Estimates, from a fitted model

Each compound, then its ML-estimated band gap [eV]
K3NbS4 (space group I-43m) | 3.08
BSbS4 | 2.38
Sc0.98B0.02F3 | 9.12
Cd0.9991V0.0009Se | 1.76
CrLa2Cl2O11 | 3.51
AgHgAsSe3 | 1.44
Cu2ZnSn0.17Ge0.83S4 | 2.00
FeCF4 | 4.53